Surrogate-model predictions

* tetragonal Ti5Si4(100)/rhombohedral TlErS2(0001) junction: ML-predicted r2SCAN+rVV10 (remark: this method failed a lab check: work of separation) interface separation energy 1.14 J/m2
* Fm-3m Co2FeAl(110) on R-3m PtCoO2(01-12): ML-predicted r2SCAN+rVV10 interface separation energy 3.05 J/m2
* fcc Pt(100)/tetragonal Ir3Si(001) junction: ML-predicted r2SCAN+rVV10 interface separation energy 4.86 J/m2
* cubic ZrO2(110)/tetragonal NiSi3P4(102) junction: ML-predicted r2SCAN+rVV10 interface separation energy 1.79 J/m2
* Fm-3m La(110) on Fm-3m Au(111): ML-predicted r2SCAN+rVV10 interface separation energy 3.36 J/m2
* Fm-3m NdTe(100) on Fm-3m PmPo(100): ML-predicted r2SCAN+rVV10 interface separation energy 1.48 J/m2
* α-V3S(110)/cubic YPo(100) junction: ML-predicted r2SCAN+rVV10 interface separation energy 1.31 J/m2
* cubic Ni3Ge(111)/tetragonal Sr4P2O(110) junction: ML-predicted r2SCAN+rVV10 (remark: this method failed a lab check: work of separation) interface separation energy 0.9 J/m2